Predictions of a model fitted to DFT for materials that may not exist:

When Sc2SiGeO7 (C2/c) is calculated with ML-DFT (r2SCAN), the theoretical density is 4.1 g/cc.
We ran ML-DFT (r2SCAN) on GeN4Zr2 (Pbam, orthorhombic) and found that its theoretical density is 6.4 g/cc.
When As3Ir2Te (P21, monoclinic) is calculated with ML-DFT (r2SCAN), the theoretical density is 11 g/cc.
We ran ML-DFT (r2SCAN) on GaLaZr (P4/nmm, tetragonal) and found that its theoretical density is 6.3 g/cc.
When Y2Co15Ni2 (R-3m) is calculated with ML-DFT (r2SCAN), the theoretical density is 8.3 g/cc.
We ran ML-r2SCAN+U on AsCo6Li10MnO32P7 (P1, triclinic) and found that its theoretical density is 3.4 g/cc.
We ran ML-DFT (r2SCAN) on Ti9Nb7Ni15B6C2 (P2/m) and found that its theoretical density is 7.4 g/cc.
When YNi2Zn5 (Immm) is calculated with ML-DFT (r2SCAN), the theoretical density is 7.2 g/cc.